indium arsenate (InAsO4) (Cmmm, orthorhombic), temperature: 300 by ML-r2SCAN => direction-averaged phonon thermal conductivity of the isotopically pure crystal at room temperature from the Boltzmann transport equation with r2SCAN 20 W/m·K